A fitted model's guesses for known or invented materials (not simulated directly):

Compound & Method & Estimated VBM–CBM gap [eV] \\
\hline
double perovskite Ba2CoMoO6 & ML-GW (G₀W₀@r²SCAN) & 1.76 \\